# Machine-learning estimates for real and hypothetical materials (not simulated directly)

ML-r²SCAN+rVV10 predicts that HfIr3 (100) deposited on SrZnF4 (112) (remark: this method failed a lab check) has a work of interfacial separation of 1.60 J m⁻². ML-r²SCAN+rVV10 predicts that Sr3Sn2O7 (100) deposited on CuInSe2 (110) (remark: this method failed a lab check) has a work of interfacial separation of 0.67 J m⁻². ML-r²SCAN+rVV10 gives P63/mmc Sc2O2S(0001) on P-3m1 SnS2(0001) (remark: this method failed a lab check) a work of interfacial separation of 0.30 J m⁻². ML-r²SCAN+rVV10 gives I4/mmm Sr4P2O(001) on P42/nmc HfO2(001), fit 2 (remark: this method failed a lab check) a work of interfacial separation of 1.03 J m⁻². ML-r²SCAN+rVV10 gives P63/mmc NiSb(0001) on Fm-3m SrO(100) (remark: this method failed a lab check) a work of interfacial separation of 1.32 J m⁻². ML-r²SCAN+rVV10 predicts that P63/mmc Ti(10-10) on P63mc CdS(10-10) (remark: this method failed a lab check) has a work of interfacial separation of 2.59 J m⁻². ML-r²SCAN+rVV10 predicts that BaPd (010) deposited on Ag2SO4 (001) (remark: this method failed a lab check) has a work of interfacial separation of 1.52 J m⁻². ML-r²SCAN+rVV10 gives ScB2 (0001) deposited on TiN (100), lattice match 2 (remark: this method failed a lab check) a work of interfacial separation of 2.98 J m⁻². ML-r²SCAN+rVV10 predicts that SrNb4O6 (001) deposited on Sr2Sn (100) (remark: this method failed a lab check) has a work of interfacial separation of 1.37 J m⁻². ML-r²SCAN+rVV10 gives tetragonal ZrO2 (101) deposited on TiSe2 (0001) (remark: this method failed a lab check) a work of interfacial separation of 0.41 J m⁻². ML-r²SCAN+rVV10 predicts that InGaN2 (010) [wurtzite (10-10)] deposited on TaN (10-11) [P-6m2] (remark: this method failed a lab check) has a work of interfacial separation of 3.77 J m⁻². ML-r²SCAN+rVV10 predicts that NiAl (110) deposited on Ru (10-11), lattice match 4 (remark: this method failed a lab check) has a work of interfacial separation of 4.56 J m⁻². ML-r²SCAN+rVV10 gives AlGaN2 (100) [wurtzite (11-20)] deposited on Ge (110), lattice match 2 (remark: this method failed a lab check) a work of interfacial separation of 1.62 J m⁻². ML-r²SCAN+rVV10 predicts that LaInO3 (100) deposited on SrF2 (111) (remark: this method failed a lab check) has a work of interfacial separation of 0.97 J m⁻². ML-r²SCAN+rVV10 predicts that InP (110) deposited on YGe3 (010) (remark: this method failed a lab check) has a work of interfacial separation of 1.79 J m⁻². ML-r²SCAN+rVV10 predicts that Pb (100) deposited on ZnSiAs2 (110) (remark: this method failed a lab check) has a work of interfacial separation of 0.70 J m⁻². ML-r²SCAN+rVV10 predicts that BaO (100) deposited on Ga2AsP (100) [zincblende (110)] (remark: this method failed a lab check) has a work of interfacial separation of 0.71 J m⁻². ML-r²SCAN+rVV10 gives AlP (111)A deposited on Ba4Ta2O9 (0001), lattice match 2 (remark: this method failed a lab check) a work of interfacial separation of 1.14 J m⁻². ML-r²SCAN+rVV10 predicts that ZrIr3 (110) deposited on MgTa2O6 (101) (remark: this method failed a lab check) has a work of interfacial separation of 1.78 J m⁻². ML-r²SCAN+rVV10 predicts that Cmcm ZrSi(010) on P63mc AlN(10-10) (remark: this method failed a lab check) has a work of interfacial separation of 1.96 J m⁻². ML-r²SCAN+rVV10 predicts that InGaP2 (100) [zincblende (110)] deposited on PbS (100) (remark: this method failed a lab check) has a work of interfacial separation of 0.55 J m⁻². ML-r²SCAN+rVV10 gives BAs (110) deposited on InGa3N4 (010) [wurtzite (11-20)] (remark: this method failed a lab check) a work of interfacial separation of 1.77 J m⁻². ML-r²SCAN+rVV10 predicts that Ba2Bi2O5 (100) deposited on ZrS3 (001) (remark: this method failed a lab check) has a work of interfacial separation of 0.29 J m⁻². ML-r²SCAN+rVV10 predicts that Pm-3m TbMg(110) on I-42d CuAlSe2(110) (remark: this method failed a lab check) has a work of interfacial separation of 1.96 J m⁻². ML-r²SCAN+rVV10 predicts that P-6m2 TaN(10-11) on I41/a BaMoO4(001) (remark: this method failed a lab check) has a work of interfacial separation of 2.61 J m⁻². ML-r²SCAN+rVV10 predicts that Gd2Ti2O7 (100) deposited on BaSnO3 (110), lattice match 2 (remark: this method failed a lab check) has a work of interfacial separation of 1.91 J m⁻². ML-r²SCAN+rVV10 predicts that Pm-3m NdCd(100) on Fm-3m GeTe(110), fit 4 (remark: this method failed a lab check) has a work of interfacial separation of 2.48 J m⁻². ML-r²SCAN+rVV10 predicts that FeCo (110) deposited on V6C5 (0001) (remark: this method failed a lab check) has a work of interfacial separation of 5.15 J m⁻². ML-r²SCAN+rVV10 predicts that Ni3S2 (10-11) deposited on PrMg2 (111), lattice match 3 (remark: this method failed a lab check) has a work of interfacial separation of 2.62 J m⁻². ML-r²SCAN+rVV10 gives Si2N2O (010) deposited on BaTe3 (001) (remark: this method failed a lab check) a work of interfacial separation of 0.91 J m⁻². ML-r²SCAN+rVV10 gives I4/mmm TiAl3(101) on F-43m AlAs(110) (remark: this method failed a lab check) a work of interfacial separation of 1.84 J m⁻². ML-r²SCAN+rVV10 gives ZnAl2Te4 (100) deposited on CuGaO2 (01-12) (remark: this method failed a lab check) a work of interfacial separation of 0.30 J m⁻².